Values estimated by a neural network for materials that may not exist (not simulated directly):

[ML-HSE06+SOC] In0.6875Al0.125Ga0.1875As0.5Sb0.5–Hg0.1875Cd0.8125S0.6875Se0.3125 heterointerface, strained to InAs (001) (remark: this method failed a lab check): conduction band discontinuity ΔEc (positive if higher in Hg0.1875Cd0.8125S0.6875Se0.3125) = -0.32 eV
[ML-r²SCAN] cubic Ba3Pa2Pb4F17 [F-43m], at 300 K: isotopically pure κph = 1.05 W m⁻¹ K⁻¹
[ML-r²SCAN] a-Ta0.44Si0.37O0.19 (2.305 g/cm3) (remark: a learned potential made the glass): static dielectric constant = 17.5
[ML-r²SCAN] cubic Pm3AlO6 [Ia-3]: αV/3 at room temperature = 8.6 10⁻⁶/K
[ML-HSE06+SOC] In0.9375Ga0.0625As0.9375Sb0.0625/AlAs0.1875Sb0.8125 on InAs(001) (remark: this method failed a lab check): conduction band discontinuity ΔEc (positive if higher in AlAs0.1875Sb0.8125) = 1.30 eV
[ML-r²SCAN+rVV10] a-Al0.76Hf0.2Nb0.04Ox (remark: a learned potential made the glass): density ρ = 4.90 g cm⁻³
[ML-r²SCAN+rVV10] monoclinic C6H2Br2ClF [P21/c]: hole eff. mass = 5.1 m₀
[ML-r²SCAN] trigonal PrVZn2Cu3P4 [P-3m1] (remark: 4f levels left out): estimated E_gap = 0.00 eV
[ML-r²SCAN with HSE06 band edges] orthorhombic KBe4P3 [Cmcm], P-on-Be antisite (remark: further charges may be stable): ε(0/-1) − Ev = 1.11 eV
[ML-r²SCAN] orthorhombic Zr3InSb [Pnma]: elastic shear modulus = 53 GPa
[ML-r²SCAN+rVV10 with HSE06 band edges] P21/m HfSe3 (10-1) covered by F-43m BAs (110): valence band discontinuity ΔEv (positive if higher in BAs) = -0.19 eV
[ML-DD-r²SCANH with spin-orbit coupling] monoclinic Ga2SeS2 [Cm]: estimated E_gap = 3.12 eV